Output of a DFT surrogate (not first-principles results)

| compound | space group | system | theory | remark | result |
|---|---|---|---|---|---|
| Mg2Nb5Mo | P3m1 | - | ML-r²SCAN | - | formation energy from the elements 0.09 eV atom⁻¹ |
| Cs2RbRh3F12 | R-3m | - | ML-r²SCAN | - | compression modulus 38.9 GPa |
| ordered In₁.₅Al₀.₅O₃ | R3̄ | Hᵢ | an ML model of the study of a defect (r2SCAN, against HSE06's band edges) | further charges may be stable | formation energy of the defect with the Fermi level at mid-gap, under growth conditions that favour it 0.06 eV |
| V₃Sn/silicon(110) Schottky junction, with Ag segregated at the interface | - | - | ML-r2SCAN with HSE06 band edges | this method failed a lab check | Schottky barrier to the conduction band 0.40 eV |
| beryllium chloride (BeCl₂) | C2/m | (101̄) facet | ML-r2SCAN+rVV10 | - | valence band maximum below the vacuum level 8.22 eV |
| glassy GaTeSe (atomic ratio Ga:Te:Se = 22:44:34) | - | - | ML-r2SCAN with HSE06's shift | a learned potential made the glass; this method failed a lab check | predicted optical band gap (Tauc) 0.77 eV |
| NaZn₆Bi₁₆TcO₅₆ | P1 | - | ML-r²SCAN | - | predicted band gap 0.35 eV |
| SrCo₂Al₉ | P6/mmm | - | ML-r²SCAN | - | plasma frequency 3.40 eV |
| glassy GeAsTe (atomic ratio Ge:As:Te = 17:52:31) | - | - | ML-r²SCAN | a learned potential made the glass | DC dielectric constant 19.7 |
| glassy GaSbSeS (atomic ratio Ga:Sb:Se:S = 9:7:51:33) | - | - | ML-r2SCAN+D3 | a learned potential made the glass | predicted electronic band gap ignoring tail states 1.31 eV |
| monolayer MoTe2 on NbS2 | - | - | ML-r2SCAN+rVV10 | - | unrelaxed W_sep 0.37 J/m² |
| La₈Te₃P₄ | C2/m | - | ML-r2SCAN+rVV10 | - | formation energy from the elements -1.74 eV atom⁻¹ |
| ZrHfGe (100) | P4/nmm | - | ML-r²SCAN | - | vacuum work function 3.71 eV |
| Mg3Te2S | Cc | - | ML-r²SCAN | - | r2SCAN high-frequency relative permittivity 4.70 |
| BaAs₂ | Pc | Sn_As | ML-HSE | further charges may be stable | (0/−1) charge transition level above the VBM 0.38 eV |
| Tl₂C₄O₂H₃SCl | P1̄ | - | ML-r2SCAN+rVV10 | - | compression modulus 16.6 GPa |
| Tb₃S₂ | R3̄m | - | ML-r²SCAN | - | shear modulus 41.3 GPa |
| amorphous Ga57Y43 oxide | - | - | an ML model of a learned potential | - | volumetric mass density 4.67 g/cm^3 |
| Na₄Pu₃MnTe₈ | R3̄m | - | ML-r²SCAN | - | plasma frequency 0.74 eV |
| Mg₁₁Cr₂Se₄O₁₀ | Fd3̄m | at 300 K | ML-r²SCAN | - | monoisotopic lattice thermal conductivity 7.6 W/(m·K) |
| BAs | P63mc | interstitial As | ML-r2SCAN with HSE06 band edges | further charges may be stable | (+1/0) charge transition level above the VBM 0.38 eV |
| Sr6O5S | C2/m | (010) surface, from the bulk band edges | ML-HSE | - | valence band maximum below the vacuum level 4.44 eV |
| MgB₂C₂ | Pnnm | - | ML-r²SCAN | - | low-frequency dielectric constant 12.2 |
| CdZn₄Te₄Se | Imm2 | Hᵢ, in the growth that favours it most | ML-r2SCAN+rVV10 with HSE06 band edges | further charges may be stable | ΔHf (EF = E_VBM + Eg/2) 2.09 eV |
| Ca₅V₃O₁₃ (010) | P1 | - | ML-r2SCAN+rVV10 | - | valence band maximum below the vacuum level 6.13 eV |
| Mn₃CrFeNi₄B | R3m | - | ML-r²SCAN | - | shear modulus 71 GPa |
| K2Pt(IO3)6 | R-3 | - | ML-r²SCAN | - | hole effective mass 8.1 m_e |
| Si0.1875Ge0.8125/Si0.71875Ge0.28125 on Si0.75Ge0.25(001) | - | - | ML-HSE06 + SOC | this method failed a lab check | valence band offset Ev(first layer) − Ev(second layer) 0.56 eV |
| HfRh on Si(001), with segregated B | - | - | ML-r²SCAN | - | energy per unit interface area 0.35 J/m² |
| In₀.₃₁₂₅Ga₀.₆₈₇₅N/Al₀.₈₇₅Ga₀.₁₂₅N grown on ZnO(0001) | - | - | ML-HSE06 + SOC | this method failed a lab check | valence band offset Ev(first layer) − Ev(second layer) 0.69 eV |
| LiZnGa₃Sb₄ | R3m | - | ML-r2SCAN+rVV10 | - | compression modulus 50.7 GPa |
| EuSc₃(BO₃)₄ | C2/c | - | ML-r²SCAN | - | shear modulus 56 GPa |